{"formula": "YScO3/AgTaO3 on Ba0.5Ca0.5TiO3(001)", "xc": "an ML model of a dielectric-dependent hybrid + spin-orbit coupling", "remark": "this method failed a lab check", "CBO (second layer − the first layer) [eV]": -2.9}
{"formula": "B2O2S", "sg": "P63/mmc", "case": "(10-10) surface", "xc": "ML-r²SCAN", "E_vac − E_VBM [eV]": 6.7}